- crystalline Ti₃Mg/a-Al₂O₃ stack, with 7 O/nm² at the interface: ML-r²SCAN (remark: a learned potential made the glass) unrelaxed work of separation 2.3 J m-2
- AlSn/a-HfO₂ stack: ML-r²SCAN (remark: a learned potential made the glass) unrelaxed work of separation 1.5 J m-2
- crystalline ZrWN2 on amorphous ZrO2 with 7 O/nm² between them: ML-r²SCAN (remark: a learned potential made the glass) unrelaxed work of separation 4.4 J m-2
- crystalline Zn₃La/a-HfSiO₄ stack, with 4.5 O/nm² at the interface: ML-r²SCAN (remark: a learned potential made the glass) unrelaxed work of separation 2.2 J m-2
- crystalline Zr3Pt on amorphous ZrO2: ML-r²SCAN (remark: a learned potential made the glass) unrelaxed work of separation 4.3 J m-2
- crystalline Zr3TiN4 on amorphous HfO2: ML-r²SCAN (remark: a learned potential made the glass) unrelaxed work of separation 2.2 J m-2
- AgY/a-Al₂O₃ stack: ML-r²SCAN (remark: a learned potential made the glass) unrelaxed work of separation 3.0 J m-2
- CaHf/a-Al₂O₃ stack, with 2 O/nm² at the interface: ML-r²SCAN (remark: a learned potential made the glass) unrelaxed work of separation 3.0 J m-2
- crystalline ReZr/a-Al₂O₃ stack: ML-r²SCAN (remark: a learned potential made the glass) unrelaxed work of separation 3.9 J m-2
- PtW/a-HfSiO₄ stack: ML-r²SCAN (remark: a learned potential made the glass) unrelaxed work of separation 1.1 J m-2
- TiRe/a-Al₂O₃ stack: ML-r²SCAN (remark: a learned potential made the glass) unrelaxed work of separation 3.3 J m-2
- crystalline Cd/a-ZrO₂ stack, with 2 O/nm² at the interface: ML-r²SCAN (remark: a learned potential made the glass) unrelaxed work of separation 2.0 J m-2
- largely disordered Cd₃Ca/a-ZrO₂ stack, with 7 O/nm² at the interface: ML-r²SCAN (remark: a learned potential made the glass) unrelaxed work of separation 3.4 J m-2
- Ru₃Ta/a-Al₂O₃ stack, with 7 O/nm² at the interface: ML-r²SCAN (remark: a learned potential made the glass) unrelaxed work of separation 2.0 J m-2
- crystalline Ir₃ScC₄/a-SiO₂ stack: ML-r²SCAN (remark: a learned potential made the glass) unrelaxed work of separation 1.2 J m-2
- PtAg/a-Al₂O₃ stack: ML-r²SCAN (remark: a learned potential made the glass) unrelaxed work of separation 0.8 J m-2
- NbZr/a-SiO₂ stack: ML-r²SCAN (remark: a learned potential made the glass) unrelaxed work of separation 2.8 J m-2
- crystalline Mo₃Ru/a-ZrO₂ stack: ML-r²SCAN (remark: a learned potential made the glass) unrelaxed work of separation 2.9 J m-2
- crystalline ZrNiN₂/a-Al₂O₃ stack: ML-r²SCAN (remark: a learned potential made the glass) unrelaxed work of separation 1.7 J m-2
- crystalline Zr₃AlN₄/a-Al₂O₃ stack: ML-r²SCAN (remark: a learned potential made the glass) unrelaxed work of separation 1.9 J m-2
- Tc₃Rh/a-Al₂O₃ stack, with 4.5 O/nm² at the interface: ML-r²SCAN (remark: a learned potential made the glass) unrelaxed work of separation 2.0 J m-2
- largely disordered Nb3Zr on amorphous HfO2 with 2 O/nm² between them: ML-r²SCAN (remark: a learned potential made the glass) unrelaxed work of separation 3.3 J m-2
- Bi₃V/a-HfO₂ stack: ML-r²SCAN (remark: a learned potential made the glass) unrelaxed work of separation 0.3 J m-2
- SbHf/a-ZrO₂ stack: ML-r²SCAN (remark: a learned potential made the glass) unrelaxed work of separation 1.9 J m-2
- BaCd/a-ZrO₂ stack: ML-r²SCAN (remark: a learned potential made the glass) unrelaxed work of separation 2.4 J m-2
- Sb₃Cd/a-HfO₂ stack: ML-r²SCAN (remark: a learned potential made the glass) unrelaxed work of separation 0.5 J m-2
- Fe₃Ir/a-Al₂O₃ stack: ML-r²SCAN (remark: a learned potential made the glass) unrelaxed work of separation 2.0 J m-2
- Mn₃Be/a-ZrO₂ stack: ML-r²SCAN (remark: a learned potential made the glass) unrelaxed work of separation 3.0 J m-2
- Zr3Mo on amorphous SiO2: ML-r²SCAN (remark: a learned potential made the glass) unrelaxed work of separation 3.0 J m-2
- PtRh/a-Al₂O₃ stack, with 4.5 O/nm² at the interface: ML-r²SCAN (remark: a learned potential made the glass) unrelaxed work of separation 1.6 J m-2
- crystalline Ag3Ni on amorphous Al2O3: ML-r²SCAN (remark: a learned potential made the glass) unrelaxed work of separation 0.7 J m-2
- crystalline W₃HfN₄/a-ZrO₂ stack: ML-r²SCAN (remark: a learned potential made the glass) unrelaxed work of separation 1.5 J m-2